According to ML-r2SCAN+rVV10, V(110) on top of Ta-terminated Ta₂N(101̄1) (remark: this method failed a lab check) has a reversible work per unit area to separate the interface into two free surfaces of 4.82 J m-2. According to ML-r2SCAN+rVV10, Ba(110) on top of Ta₃N₅(110) (remark: this method failed a lab check) has a reversible work per unit area to separate the interface into two free surfaces of 1.57 J m-2. At the ML-r2SCAN+rVV10 level, Ti(0001) on W-ended W2B(001) (CuAl2 structure) (remark: this method failed a lab check) shows a reversible work per unit area to separate the interface into two free surfaces of 5.47 J m-2. At the ML-r2SCAN+rVV10 level, CoAl(110) on ZnO(11−20) (wurtzite structure) (remark: this method failed a lab check) shows a reversible work per unit area to separate the interface into two free surfaces of 1.75 J m-2. At the ML-r2SCAN+rVV10 level, Bi(0001) on top of B-terminated MoB₂(0001) (remark: this method failed a lab check) shows a reversible work per unit area to separate the interface into two free surfaces of 0.91 J m-2. At the ML-r2SCAN+rVV10 level, Ir(111) on top of MoN-terminated MoN(112̄0) (remark: this method failed a lab check) shows a reversible work per unit area to separate the interface into two free surfaces of 4.17 J m-2. According to ML-r2SCAN+rVV10, Ir(111) on top of Ti₂N(110) (remark: this method failed a lab check) has a reversible work per unit area to separate the interface into two free surfaces of 4.62 J m-2. At the ML-r2SCAN+rVV10 level, Au(111) on top of Nb-terminated NbB₂(0001) (remark: this method failed a lab check) shows a reversible work per unit area to separate the interface into two free surfaces of 4.11 J m-2. According to ML-r2SCAN+rVV10, Nb(110) on top of Si-terminated CoSi(111) (remark: this method failed a lab check) has a reversible work per unit area to separate the interface into two free surfaces of 4.47 J m-2. At the ML-r2SCAN+rVV10 level, Co(0001) on Ti-ended Ti2AlN(0001) (211 MAX structure) (remark: this method failed a lab check) shows a reversible work per unit area to separate the interface into two free surfaces of 5.30 J m-2. At the ML-r2SCAN+rVV10 level, Mg(0001) on TaSi2(0001) (C40 structure) (remark: this method failed a lab check) shows a reversible work per unit area to separate the interface into two free surfaces of 2.20 J m-2. At the ML-r2SCAN+rVV10 level, Pb(111) on LiYF4(101) (scheelite structure) (remark: this method failed a lab check) shows a reversible work per unit area to separate the interface into two free surfaces of 0.27 J m-2.